Machine-learning estimates, not calculations

{"compound": "P-3m1 Nd2O2Se(01-11) on Fd-3m Si(100)", "method": "ML-r2SCAN+rVV10", "ideal work of separation [J/m²]": 1.22}
{"compound": "TaSb₂(201̄) (C2/m) with a Cu(111) (Fm3̄m) overlayer", "method": "ML-r2SCAN+rVV10", "ideal work of separation [J/m²]": 2.15}
{"compound": "6H SiC(0001)B with a Cr₃Si(111) (Pm3̄n) overlayer", "method": "ML-r2SCAN+rVV10", "remark": "this method failed a lab check: work of separation", "ideal work of separation [J/m²]": 5.7}
{"compound": "SiGe(110) (F4̄3m) with a NdPt₂(110) (Fd3̄m) overlayer", "method": "ML-r2SCAN+rVV10", "remark": "this method failed a lab check: work of separation", "ideal work of separation [J/m²]": 2.99}
{"compound": "Ba(110) in contact with V₂C(110)", "method": "ML-r2SCAN+rVV10", "remark": "this method has passed no lab check, and failed one on pairs that react", "ideal work of separation [J/m²]": 1.98}
{"compound": "Rb₂Te(110) (Fm3̄m) with a NiB(010) (Cmcm) overlayer", "method": "ML-r2SCAN+rVV10", "remark": "this method failed a lab check: work of separation", "ideal work of separation [J/m²]": 0.62}
{"compound": "In(101) on B-ended ScB2(0001) (aluminium diboride structure)", "method": "ML-r2SCAN+rVV10", "remark": "this method has passed no lab check, and failed one on pairs that react", "ideal work of separation [J/m²]": 2.41}
{"compound": "I4/mmm TiH2(101) on P21/c As2S3(010)", "method": "ML-r2SCAN+rVV10", "remark": "this method failed a lab check: work of separation", "ideal work of separation [J/m²]": 1}
{"compound": "TbHg(111) (Pm3̄m) with a CaTi₂O₄(001) (Cmcm) overlayer", "method": "ML-r2SCAN+rVV10", "ideal work of separation [J/m²]": 2.06}
{"compound": "C(100) (Fd3̄m) with a Ta₃Al₂C(100) (P4₁32) overlayer", "method": "ML-r2SCAN+rVV10", "remark": "this method failed a lab check: work of separation", "ideal work of separation [J/m²]": 3.88}
{"compound": "PtGe₂(110) (Pnnm) with a NbSe₂(0001) (P6₃/mmc) overlayer", "method": "ML-r2SCAN+rVV10", "ideal work of separation [J/m²]": 0.62}
{"compound": "Ti₅Al₂C₃(0001) (R3̄m) with a PdGe(101) (Pnma) overlayer", "method": "ML-r2SCAN+rVV10", "ideal work of separation [J/m²]": 4.04}